Machine-learning estimates, not calculations

Task: estimate the surrogate r²SCAN+rVV10 result for an Os (0001)/BaO-terminated BaZrO₃ (001) stack (remark: this method failed a lab check: a work of adhesion's change between two substrates).
Answer: work of separation W_sep 0.7 J/m^2

Task: estimate the surrogate r²SCAN+rVV10 result for the Sb (011̄5)/NbPd₃ (101) interface.
Answer: work of separation W_sep 2.9 J/m^2

Task: estimate the surrogate r²SCAN+rVV10 result for the PtSi (100)/TiB₂ (0001) interface.
Answer: work of separation W_sep 4.8 J/m^2

Q: What does surrogate r²SCAN+rVV10 give for the VNi₃ (101)/TlErS₂ (0001) interface (remark: this method failed a lab check: work of separation)?
A: The work of separation W_sep is 1.4 J/m^2.

Task: estimate the surrogate r²SCAN+rVV10 result for Fd-3m ZrW2(111) on P42/mnm TiO2(101) (remark: this method failed a lab check: work of separation).
Answer: work of separation W_sep 3.3 J/m^2

Task: estimate the surrogate r²SCAN+rVV10 result for the PrMg₂ (100)/YbHg (110) interface.
Answer: work of separation W_sep 1.8 J/m^2

Task: estimate the surrogate r²SCAN+rVV10 result for I41md TaAs(001) on I-4 Cu2ZnSnS4(001) (remark: this method failed a lab check: work of separation).
Answer: work of separation W_sep 3.2 J/m^2

Task: estimate the surrogate r²SCAN+rVV10 result for Pm-3m MgAg(110) on Fm-3m Ag(110).
Answer: work of separation W_sep 2 J/m^2

Q: What does surrogate r²SCAN+rVV10 give for the YCu₅ (101̄0)/YGe (001) interface?
A: The work of separation W_sep is 2.3 J/m^2.

Q: What does surrogate r²SCAN+rVV10 give for the BiTi₈O₇ (010)/WC (101̄1) interface?
A: The work of separation W_sep is 3.4 J/m^2.

Task: estimate the surrogate r²SCAN+rVV10 result for the TiSe (101̄0)/RuGa₂ (111) interface (remark: this method failed a lab check: work of separation).
Answer: work of separation W_sep 1.3 J/m^2

Task: estimate the surrogate r²SCAN+rVV10 result for the TaAs₂ (101̄)/NiCl₂ (0001) interface (remark: this method failed a lab check: work of separation).
Answer: work of separation W_sep 0.2 J/m^2

Q: What does surrogate r²SCAN+rVV10 give for the HfN (100)/Ta₂C (101̄0) interface?
A: The work of separation W_sep is 4.2 J/m^2.

Task: estimate the surrogate r²SCAN+rVV10 result for R-3m KLaO2(0001) on Fm-3m Mg2Si(111).
Answer: work of separation W_sep 0.2 J/m^2

Task: estimate the surrogate r²SCAN+rVV10 result for the Ru (0001)/TbMg (100) interface.
Answer: work of separation W_sep 3.7 J/m^2

Q: What does surrogate r²SCAN+rVV10 give for the V (110)/MnO (100) interface (remark: this method failed a lab check: work of separation)?
A: The work of separation W_sep is 2.5 J/m^2.